# Output of a DFT surrogate for materials that may not exist (not calculations)

Calculations on Zn in Ni at 850 K with ML-r²SCAN yield a Gibbs energy of GB segregation of -0.17 eV. With ML-r²SCAN, we obtain for Mn in the Ag matrix (T = 800 K) a Gibbs energy of GB segregation of -0.01 eV. Calculations on Co in the Pt matrix (T = 650 K) with ML-r²SCAN yield a Gibbs energy of GB segregation of 0.05 eV. With ML-r²SCAN, we obtain for Sr in the Co matrix (T = 800 K) a Gibbs energy of GB segregation of -1.98 eV. Calculations on La in Al at 900 K with ML-r²SCAN yield a Gibbs energy of GB segregation of -1.78 eV. Calculations on N in the Ni matrix (T = 550 K) with ML-r²SCAN yield a Gibbs energy of GB segregation of -0.87 eV. Calculations on H in the Ta matrix (T = 450 K) with ML-r²SCAN yield a Gibbs energy of GB segregation of -0.63 eV. Calculations on Br in hcp Co at 500 K with ML-r²SCAN yield a Gibbs energy of GB segregation of -1.13 eV. With ML-r²SCAN, we obtain for K in Ni at 900 K a Gibbs energy of GB segregation of -1.96 eV. Calculations on Cr in the Mo matrix (T = 750 K) with ML-r²SCAN yield a Gibbs energy of GB segregation of -0.38 eV. With ML-r²SCAN, we obtain for Sc in Cu at 700 K a Gibbs energy of GB segregation of -0.80 eV. Calculations on Ti in the Pt matrix (T = 400 K) with ML-r²SCAN yield a Gibbs energy of GB segregation of -0.02 eV. Calculations on Mo in Co at 500 K with ML-r²SCAN yield a Gibbs energy of GB segregation of -0.28 eV. With ML-r²SCAN, we obtain for Be in the Cu matrix (T = 650 K) a Gibbs energy of GB segregation of -0.40 eV. With ML-r²SCAN, we obtain for P in the Pt matrix (T = 600 K) a Gibbs energy of GB segregation of -1.43 eV. Calculations on Tl in the Pt matrix (T = 600 K) with ML-r²SCAN yield a Gibbs energy of GB segregation of -0.45 eV.